Machine-learning estimates, not calculations

SZn (space group F$\bar{4}$3m), migration of the Al interstitial, zinc-blende, q = +1 by ML-predicted r2SCAN → migration barrier 1.05 eV
HfO$_4$Si (space group I4$_1$/amd), migration of the W interstitial, zircon-type, q = +4 by ML-estimated r2SCAN → migration barrier 1.2 eV
rhombohedral AlLaO$_3$, C interstitial neighboring a Mn interstitial by estimated HSE06 (remark: shallow levels aren't counted) → trap level E$_t$ − E$_v$ (+3/+2) 2.34 eV
HfO$_4$Zr (space group Pc), B incorporated on the Hf sublattice neighboring Ge incorporated on the Hf sublattice, chemically ordered alloy by ML-predicted HSE06 → binding energy of the complex (neutral defects, > 0 is attractive) 0.56 eV